crystal & space group & system & functional & remark & result \\
\hline
LaTa2O6 & C2/m & (100) surface & ML-DFT-r2SCAN & - & vacuum work function 2.84 eV \\
Rh(111) on MoB2(10−14) (rhombohedral MoB2 structure) & - & - & ML-r²SCAN+rVV10 & this method failed a lab check & separation work 4.34 J/m^2 \\
(131)-oriented CaCuLaSSe2 surface & Cmcm & from the bulk band edges & ML-DFT-r2SCAN & - & valence band maximum below the vacuum level 4.59 eV \\
cadmium in nickel at 800 K & - & - & ML-DFT-r2SCAN & - & grain boundary segregation free energy -0.72 eV \\
ordered AlAs0.75P0.25 & P-43m & Y substitutional on Al & ML-r²SCAN with HSE06 band edges & further charges may be stable & (+1/0) CTL above the VBM 0.01 eV \\
a-As52Nb23Se25 & - & - & ML-r²SCAN with HSE06's shift & a learned potential made the glass; this method failed a lab check & predicted Tauc gap 1.50 eV \\
(010)-oriented Dy5Sb4Se surface & Immm & - & ML-r²SCAN+rVV10 & - & vacuum work function 3.61 eV \\
BaClF8GaPb & I4/m & Ba self-interstitial & ML-r²SCAN with HSE06 band edges & further charges may be stable & (+1/0) CTL above the VBM 3.22 eV \\
AgBaErS3 & C2/m & - & ML-DFT-r2SCAN & - & ΔE_f -1.88 eV/atom \\
amorphous Hf35Sc26Ti23Al16 oxide & - & - & ML-DFT-r2SCAN & a learned potential made the glass & DC dielectric constant 19.6 \\
AuFe3Ti2 & P6_3/mmc & - & ML-DFT-PBEsol & - & compression modulus 195 GPa \\
Au6NiNp2 & Cmmm & - & ML-DFT-r2SCAN & - & Drude plasma energy ħΩ_p 3.24 eV \\
RhTe2/single-layer Bi2Te3 & - & - & ML-r²SCAN+rVV10 with HSE06 band edges & this method failed a lab check & n-type Schottky barrier height -0.23 eV \\
amorphous Ge72Al26Ta2 oxide & - & - & ML-DFT-r2SCAN & a learned potential made the glass & energy of formation (E_form) -2.36 eV/atom \\
K2AgSnGeAuS4 & C2/m & - & ML-DFT-r2SCAN & - & high-frequency dielectric constant ε_∞ (r2SCAN) 5.60 \\
Ag3TaS2Se2 & Cmm2 & - & ML-DFT-HSE06 & - & ion-clamped dielectric constant 4.56 \\